# Machine-learning estimates for known or invented materials (not simulated directly)

- melt-quenched amorphous AlHfTiOx (Al:Hf:Ti = 49:49:2): ML-r2SCAN+rVV10 (remark: a learned potential made the glass) density (d) 6.8 g/cc
- NaLuF4 (sodium lutetium fluoride) in C2/m, monoclinic: ML-DFT (r2SCAN) hole effective mass 7 m0